# Estimates from a network trained on simulations for possibly hypothetical materials (not first-principles results)

We ran an ML model of a dielectric-dependent hybrid + SOC on the β-Ga₀.₅Al₁.₅O₃/β-Ga₂O₃ interface, (001) orientation, at the in-plane lattice constant of β-Ga₂O₃ (remark: this method failed a lab check) and found that its conduction band offset (β-Ga₂O₃ relative to β-Al₁.₅Ga₀.₅O₃) is -1.27 eV. When the β-Ga₁.₅Al₀.₅O₃/β-Ga₀.₇₅Al₁.₂₅O₃ interface, (010) orientation, at the in-plane lattice constant of β-Al₂Te₃ is calculated with an ML model of a dielectric-dependent hybrid + SOC (remark: this method failed a lab check), the conduction band offset (β-Al₁.₂₅Ga₀.₇₅O₃ relative to β-Al₀.₅Ga₁.₅O₃) is 0.77 eV. When the PbTiO₃/BaSnO₃ interface, (001) orientation, at the in-plane lattice constant of SrSnO₃ is calculated with an ML model of a dielectric-dependent hybrid + SOC (remark: this method failed a lab check), the conduction band offset (BaSnO₃ relative to PbTiO₃) is -0.52 eV. When the β-AlGa₀.₇₅In₀.₂₅O₃/β-Al₀.₇₅In₀.₅Ga₀.₇₅O₃ interface, (010) orientation, at the in-plane lattice constant of β-Al₀.₅In₀.₂₅Ga₁.₂₅O₃ is calculated with an ML model of a dielectric-dependent hybrid + SOC (remark: this method failed a lab check), the conduction band offset (β-Al₀.₇₅In₀.₅Ga₀.₇₅O₃ relative to β-AlIn₀.₂₅Ga₀.₇₅O₃) is -0.64 eV. When the CaSnO₃/BiAlO₃ interface, (001) orientation, at the in-plane lattice constant of NdScO₃ is calculated with an ML model of a dielectric-dependent hybrid + SOC (remark: this method failed a lab check), the conduction band offset (BiAlO₃ relative to CaSnO₃) is -0.71 eV. We ran an ML model of a dielectric-dependent hybrid + SOC on K0.5Na0.5TaO3/SrGeO3 on CaTiO3(001) (remark: this method failed a lab check) and found that its conduction band offset (SrGeO₃ relative to K₀.₅Na₀.₅TaO₃) is -1.37 eV. When the Ca₀.₅Ba₀.₅HfO₃/Ba₀.₅Sr₀.₅Sn₀.₂₅Ti₀.₇₅O₃ interface, (001) orientation, at the in-plane lattice constant of Sr₀.₅Ca₀.₅ZrO₃ is calculated with an ML model of a dielectric-dependent hybrid + SOC (remark: this method failed a lab check), the conduction band offset (Ba₀.₅Sr₀.₅Sn₀.₂₅Ti₀.₇₅O₃ relative to Ba₀.₅Ca₀.₅HfO₃) is -1.94 eV. When the β-In₀.₅Al₁.₅O₃/β-AlGa₀.₅In₀.₅O₃ interface, (010) orientation, at the in-plane lattice constant of β-Ga₂O₃ is calculated with an ML model of a dielectric-dependent hybrid + SOC (remark: this method failed a lab check), the conduction band offset (β-AlIn₀.₅Ga₀.₅O₃ relative to β-Al₁.₅In₀.₅O₃) is -0.79 eV. We ran an ML model of a dielectric-dependent hybrid + SOC on the β-Ga₁.₇₅Al₀.₂₅O₃/β-Al₀.₇₅In₀.₅Ga₀.₇₅O₃ interface, (2̄01) orientation, at the in-plane lattice constant of β-Al₁.₂₅In₀.₅Ga₀.₂₅O₃ (remark: this method failed a lab check) and found that its conduction band offset (β-Al₀.₇₅In₀.₅Ga₀.₇₅O₃ relative to β-Al₀.₂₅Ga₁.₇₅O₃) is 0.12 eV. When the KTaO₃/Pb₀.₅Sr₀.₅SnO₃ interface, (001) orientation, at the in-plane lattice constant of K₀.₅Ag₀.₅NbO₃ is calculated with an ML model of a dielectric-dependent hybrid + SOC (remark: this method failed a lab check), the conduction band offset (Sr₀.₅Pb₀.₅SnO₃ relative to KTaO₃) is 0.27 eV. When the NaSbO₃/CaSnO₃ interface, (001) orientation, at the in-plane lattice constant of SrGeO₃ is calculated with an ML model of a dielectric-dependent hybrid + SOC (remark: this method failed a lab check), the conduction band offset (CaSnO₃ relative to NaSbO₃) is 1.65 eV. When the SrHf₀.₇₅Zr₀.₂₅O₃/LaScO₃ interface, (001) orientation, at the in-plane lattice constant of LaInO₃ is calculated with an ML model of a dielectric-dependent hybrid + SOC (remark: this method failed a lab check), the conduction band offset (LaScO₃ relative to SrZr₀.₂₅Hf₀.₇₅O₃) is 0.35 eV. We ran an ML model of a dielectric-dependent hybrid + SOC on PbHfO3/BaTiO3 on Sr0.5Ca0.5SnO3(001) (remark: this method failed a lab check) and found that its conduction band offset (BaTiO₃ relative to PbHfO₃) is -0.53 eV. When the Na₀.₅K₀.₅NbO₃/PbSn₀.₇₅Zr₀.₂₅O₃ interface, (001) orientation, at the in-plane lattice constant of KTaO₃ is calculated with an ML model of a dielectric-dependent hybrid + SOC (remark: this method failed a lab check), the conduction band offset (PbZr₀.₂₅Sn₀.₇₅O₃ relative to K₀.₅Na₀.₅NbO₃) is 0.85 eV. When the β-Ga₂O₃/β-AlGa₀.₇₅In₀.₂₅O₃ interface, (001) orientation, at the in-plane lattice constant of β-Al₀.₅Ga₁.₅O₃ is calculated with an ML model of a dielectric-dependent hybrid + SOC (remark: this method failed a lab check), the conduction band offset (β-AlIn₀.₂₅Ga₀.₇₅O₃ relative to β-Ga₂O₃) is 0.52 eV. When β-Ga2O3/β-Al0.25Ga1.75O3 on β-Al0.75In0.5Ga0.75O3(−201) is calculated with an ML model of a dielectric-dependent hybrid + SOC (remark: this method failed a lab check), the conduction band offset (β-Al₀.₂₅Ga₁.₇₅O₃ relative to β-Ga₂O₃) is 0.17 eV.